Estimates from a network trained on simulations for possibly hypothetical materials (not first-principles results)

When the ReO3 (110)/Bi (0001) interface is calculated with ML-r2SCAN+rVV10 (remark: this method failed a lab check), the work of separation is 0.4 J/m².
When the (331) surface of InAl26P27 in F-43m is calculated with ML-r²SCAN, the ionization potential is 5.9 eV.
We ran ML-r²SCAN on CeCa4P8 in C2/m (at 300 K) and found that its isotopically pure lattice thermal conductivity is 5 W/(m K).
When a single magnesium impurity atom in Ga in I4/mmm is calculated with ML-r²SCAN, the heat of solution from its element is 0.0 eV.
When As on Si's site in Si3N4 in Fd-3m is calculated with ML-HSE (remark: further charges may be stable), the transition level above valence band (+1/0) is 4.0 eV.
When a stannite-type Ag2ZnSnS4 (110)/γ-Li3PO4 (101) junction is calculated with ML-r2SCAN+rVV10 with HSE06 band edges, the valence offset (film less substrate) is 2.4 eV.
We ran ML-r²SCAN on the (100) surface of HfGe2 in Pmmn and found that its work function is 4.4 eV.
We ran ML-r2SCAN with HSE06 band edges on a Va_Nb center in Bi4Nb2O11 in P-1 (in the growth that favours it most) (remark: further charges may be stable) and found that its formation energy with Fermi level in mid gap is 2.1 eV.
When the (1 1 1) facet of Ta4ZnGa in P4/mcc is calculated with ML-r²SCAN, the surface energy is 2.6 J/m2.
We ran ML-DD-RSH-CAM on Se on S's site in Si5Se6S4 in I-4 (remark: further charges may be stable) and found that its transition level above valence band (0/-1) is 3.6 eV.
We ran ML-r2SCAN with HSE06 band edges on a Ge_i center in In4GeO8 in Pnma (in the growth that favours it most) (remark: further charges may be stable) and found that its formation energy with Fermi level in mid gap is -1.3 eV.
We ran ML-r2SCAN+rVV10 on orthorhombic KO (110) deposited on cubic LiCl (100), lattice match 2 (remark: this method failed a lab check) and found that its work of separation is 0.5 J/m².